Task: estimate the ML-PBEsol+SOC result for Sr5Bi3N in P63/mcm.
Answer: phonon-limited resistivity at 300 K 142 μΩ cm

Q: What does ML-r²SCAN give for Nb5InCu11B4 in I4/m?
A: The phonon-limited resistivity at 300 K is 46.1 μΩ cm.

Q: What does ML-PBEsol give for Ca2AlGa6Si4 in P312?
A: The phonon-limited resistivity at 300 K is 32.3 μΩ cm.

Q: What does ML-r²SCAN give for Ta2MoS6 in C2/m?
A: The phonon-limited resistivity at 300 K is 133 μΩ cm.

Task: estimate the ML-r²SCAN result for CaMg3Si8Mo8N4 in Cmmm.
Answer: phonon-limited resistivity at 300 K 79 μΩ cm

Task: estimate the ML-r²SCAN result for Rh4Ga3Sb in I4/mmm.
Answer: phonon-limited resistivity at 300 K 19.5 μΩ cm

Q: What does ML-r²SCAN give for CdCu2Ga in P6/mmm?
A: The phonon-limited resistivity at 300 K is 6.4 μΩ cm.

Q: What does ML-PBEsol+SOC give for Yb3Al10Ni3Ag3 in P4/mmm?
A: The phonon-limited resistivity at 300 K is 18.2 μΩ cm.